Estimates for ideal, clean interfaces

[estimated r2SCAN+rVV10] CsCl-type YbPd (111) on top of CsCl-type HoRh (110): work of separation = 2.43 J/m2
[estimated r2SCAN+rVV10] cubic LaSe (100) on top of orthorhombic Ba3P4 (100) (remark: this method failed a lab check: work of separation): work of separation = 0.84 J/m2
[estimated r2SCAN+rVV10] hexagonal Co (0001) on top of cubic InP (110) (remark: this method failed a lab check: work of separation): work of separation = 2.1 J/m2
[estimated r2SCAN+rVV10] Pnnm OsSb2(101) on Fm-3m CaO(100): work of separation = 0.76 J/m2
[estimated r2SCAN+rVV10] R-3m PdCoO2(01-15) on P63/mcm Hf5Al3N(0001): work of separation = 4.34 J/m2
[estimated r2SCAN+rVV10] cubic TmAu (111) on top of tetragonal Ta2Se (001): work of separation = 1.27 J/m2
[estimated r2SCAN+rVV10] cubic NbO (100) on top of bct In (110): work of separation = 2.32 J/m2
[estimated r2SCAN+rVV10] α-CaF2 (111) on top of rhombohedral NaYS2 (10-11): work of separation = 0.72 J/m2
[estimated r2SCAN+rVV10] P4/mbm RbAlF4(001) on Fd-3m Y2Ti2O7(100): work of separation = 0.23 J/m2
[estimated r2SCAN+rVV10] Fm-3m LaSb(100) on P42/mnm RuO2(110): work of separation = 2.38 J/m2
[estimated r2SCAN+rVV10] Pm-3m YPd3(100) on Fm-3m Co2FeAl(100): work of separation = 4.58 J/m2
[estimated r2SCAN+rVV10] tetragonal Nb3Si2 (110) on top of face-centered cubic Al (100): work of separation = 3.28 J/m2
[estimated r2SCAN+rVV10] rhombohedral SrCN2 (01-12) on top of rhombohedral BiAlO3 (11-20): work of separation = 1.42 J/m2
[estimated r2SCAN+rVV10] trigonal TiTe2 (0001) on top of rhombohedral La4Ti3O12 (0001) (remark: this method failed a lab check: work of separation): work of separation = 0.35 J/m2
[estimated r2SCAN+rVV10] Fm-3m Co2MnSi(111) on Cmcm YGe(111): work of separation = 3.22 J/m2
[estimated r2SCAN+rVV10] P4/mmm NbIr(110) on I-4 ZnAl2Te4(100) (remark: this method failed a lab check: work of separation): work of separation = 1.89 J/m2
[estimated r2SCAN+rVV10] hexagonal MoN (11-20) on top of CsCl-type PrMg (110): work of separation = 3.02 J/m2
[estimated r2SCAN+rVV10] cubic GaN (110) on top of cubic Si (100): work of separation = 2.4 J/m2
[estimated r2SCAN+rVV10] tetragonal Mo3B2 (110) on top of CsCl-type HoRh (111): work of separation = 4.42 J/m2
[estimated r2SCAN+rVV10] Cc Cu2GeS3(010) on F-43m CuCl(110): work of separation = 0.84 J/m2
[estimated r2SCAN+rVV10] orthorhombic Ca2SiO4 (010) on top of pyroxene-type BiGaO3 (001): work of separation = 1.25 J/m2
[estimated r2SCAN+rVV10] I4/mcm Mo5Si3(100) on F-43m BeS(100) (remark: this method failed a lab check: work of separation): work of separation = 2.09 J/m2
[estimated r2SCAN+rVV10] tetragonal Ba3SiO5 (112) on top of pyrochlore Lu2Sn2O7 (110): work of separation = 1.19 J/m2
[estimated r2SCAN+rVV10] Im-3m Ta(111) on P6/mmm AlB2(10-11): work of separation = 4.47 J/m2